Machine-learning estimates, not calculations

4H-silicon carbide, O–S defect pair (O_Si–S_C) by ML-estimated DFT-HSE06 (remark: shallow levels aren't counted) => (1-/2-) defect level above the top of the valence band 3.1 eV